Machine-learning estimates, not calculations

| Compound | Theory | Remark | Work of separation [J m-2] |
|---|---|---|---|
| Fm-3m LaSe(100) grown on I4/mmm Pt2Si(100) | estimated r²SCAN+rVV10 | - | 2.32 |
| Fm-3m LaN(100) grown on I4/m Ba2CaWO6(110) | estimated r²SCAN+rVV10 | - | 1.31 |
| I41md NbP(103) on I-42m Cu2ZnGeS4(110) | estimated r²SCAN+rVV10 | this method failed a lab check: work of separation | 1.02 |
| Fm-3m NaI(100) on P63/mmc MoTe2(0001) | estimated r²SCAN+rVV10 | - | 0.24 |